| compound | symmetry | case | method | remark | result |
|---|---|---|---|---|---|
| CsICl2 (11-20)/CuGaSe2 (101) heterointerface | - | - | ML-r2SCAN+rVV10 with HSE06 band edges | - | valence band offset (CsICl2 relative to CuGaSe2) -1.50 eV |
| Ca2PbO4 | Imma | - | ML-DFT (r2SCAN) | - | K0 107 GPa |
| ZnB4O7 | Cmcm | interstitial Be | an ML model of the study of a defect (r2SCAN, against HSE06's band edges) | further charges may be stable | defect formation energy at mid-gap under the most favorable growth conditions 3.70 eV |
| a-In0.81Ga0.11Ti0.08O1.54 | - | - | ML-r2SCAN+rVV10 | a learned potential made the glass | modulus of elasticity 110 GPa |
| (131) Al3Fe2Ru surface | Cmmm | - | an ML model of the study of adsorption in HSE06 (starting from r2SCAN's structures) | - | energy of adsorption of CO from the Heyd–Scuseria–Ernzerhof (HSE06) functional -2.07 eV |
| YTe contact on F-terminated diamond (111) | - | - | ML-DFT (r2SCAN) | - | interfacial energy per unit area (γ_int) -5.48 J m⁻² |
| a-Zn0.55Zr0.26In0.19O1.35 | - | - | ML-r2SCAN+rVV10 | a learned potential made the glass | per-atom formation energy -2.26 eV/atom |
| two-layer CoCl2 slab | - | - | ML-r2SCAN+rVV10 | this method failed a lab check | ideal work of separation 0.207 J m⁻² |
| Cr4MnCdTe8 | F-43m | - | ML-hybrid DFT (HSE06) | - | predicted band gap Eg 0.45 eV |
| (001) K2SbBr5 surface | P-1 | - | ML-r2SCAN+rVV10 | - | ionization potential (IP) 6.31 eV |
| Pb2Ag37 | P-3 | - | ML-DFT (r2SCAN) | - | ΔHf 0.03 eV/atom |
| Be4MgTeSe4 | I-4 | - | ML-r2SCAN+rVV10 | - | ΔHf -0.89 eV/atom |
| W (110) on Si2N2O (110) (sinoite structure) | - | - | ML-r2SCAN+rVV10 with HSE06 band edges | - | φBn 3.85 eV |
| (110) Ga3RuY surface | Pm-3m | - | ML-r2SCAN+rVV10 | - | E_surf 1.68 J m⁻² |
| single-layer SnSe/ZrSiSe interface | - | - | ML-r2SCAN+rVV10 with HSE06 band edges | this method failed a lab check | φBn 1.40 eV |
| monoclinic Al2O3 (100)/MgGeAs2 (100) stack | - | - | ML-r2SCAN+rVV10 | this method failed a lab check | work of separation W_sep 0.52 J m⁻² |
| SrSb2O6 (10-11)/Ba3As2O8 (01-12) stack | - | - | ML-r2SCAN+rVV10 | this method failed a lab check | work of separation W_sep 1.07 J m⁻² |
| RhTe2 on 3C-SiC(001) | - | - | ML-DFT (r2SCAN) | - | interfacial energy per unit area (γ_int) 1.39 J m⁻² |
| RbB2F7 | P1 | - | ML-DFT (r2SCAN) | - | G-modulus 5.7 GPa |
| Pt2IrGa3Zn6Y2 | P4/mmm | - | ML-r2SCAN, quasi-harmonic to first order | - | mean linear thermal expansion coefficient at 300 K from r2SCAN 13.0 ppm/K |
| Nb8N7 | P4332 | - | ML-DFT (r2SCAN) | - | K0 298 GPa |
| single-layer HfS2/Ag (110) interface | - | - | ML-r2SCAN+rVV10 | - | energy per unit area to separate the interface into unrelaxed slabs 0.82 J m⁻² |
| ScSi contact on InGaAs2 (110) | - | - | ML-r2SCAN with HSE06 band edges | this method failed a lab check | φBn -0.19 eV |
| a-Se0.46Sb0.41Sn0.13 | - | - | ML-r2SCAN+rVV10 | a learned potential made the glass | per-atom formation energy -0.15 eV/atom |